However they are worded, all statements below give machine-learned estimates of the named method's results, not calculations or measurements. Some random noise has been added.

For reference, the estimated HSE06 binding energy for the first-neighbour pair formed by Ge on the B sublattice and one Fe atom in an interstitial position in BAs (F-43m) (remark: all defects neutral) is about 0.3 eV.
The short answer is that the estimated HSE06 defect-pair binding energy for the nearest-neighbour pair of Fe on a host lattice site and an extra W atom between lattice sites in Si (Fd-3m) (remark: all defects neutral) is 2.15 eV.
As for the nearest-neighbour configuration of the Cr_i defect and an extra Co atom between lattice sites in germanium, the pair binding energy (energy of the isolated neutral defects minus that of the neutral pair) with estimated HSE06 comes out at 1.2 eV.
We report the estimated r2SCAN work of separation for the CuAu(101)/TaB(111) (CrB structure) boundary decorated with 5.5 B atoms per square nanometre (remark: not checked against measurements) as 2.7 J/m2.
Here the interfacial work of separation (both surfaces relaxed, impurity retained by the one that binds it more strongly) for the Ag(111)-on-RuO2(110) (rutile structure) interface carrying an amount of Ti equivalent to 0.53 ML (remark: this method has passed no lab check, and failed one on pairs that react) is given by estimated r2SCAN+rVV10 as 1.1 J/m2.
This section concerns NiSi(011) (MnP structure) covered first with Mn at an areal density of 7.1 nm^-2 and then with In(101) (remark: not checked against measurements), whose relaxed separation work (lower of the values for leaving the impurity on the film or on the substrate) in estimated r2SCAN is about 2.2 J/m2.
With estimated HSE06, the neutral complex binding energy for SiGe with Li on the Si sublattice sitting right next to a single Al atom replacing Si is about 0.5 eV.
In this work, the relaxed work of separation for Mo(110) on rock salt-type NbC(001) with C at 1/3 monolayer coverage trapped beneath the film (remark: not checked against measurements) at the estimated r2SCAN level is 2.6 J/m².
The estimated HSE06 prediction for the binding energy (separated minus paired, all defects neutral) of the H-on-O substitution and P occupying one In site in adjacent positions in the bixbyite In2O3 lattice is -0.07 eV.
System: a single Re atom replacing Si in the first coordination shell of the Sc_Ge substitutional defect in SiGe (F-43m); functional: estimated HSE06; pair stabilization energy (energy saved by combining two neutral defects into a neutral complex): 2.4 eV.
The value we adopt for the estimated HSE06 incremental binding energy (separate cluster and interstitial minus the combined complex, all neutral) of a vacancy decorated with four Ga on adjacent substitutional sites in silicon after capturing a single Cl interstitial is 5.87 eV.
As for the Sn(100)/Ta-ended Ta2N(0001) (ε-Fe2N structure) interface after the addition of an amount of Si equivalent to 0.83 ML (remark: this method has passed no lab check, and failed one on pairs that react), the work of separation after relaxation with estimated r2SCAN+rVV10 comes out at 1.5 J/m2.
In estimated r2SCAN, the interface segregation energy (referenced to the dopant inside the semiconductor, negative if the best interface site attracts it) associated with one As atom in place of a host Ge atom at the plane of contact between Ni2B (relaxed from COD 1511265) and Ge(111) (remark: an idealized interface) is -0.4 eV.
Result for Sn(100) deposited over Ti at a coverage of 0.92 ML on δ-MoN-type MoN(0001) (remark: this method has passed no lab check, and failed one on pairs that react), estimated r2SCAN+rVV10 level, relaxed separation energy per unit area: 2.92 J/m2.
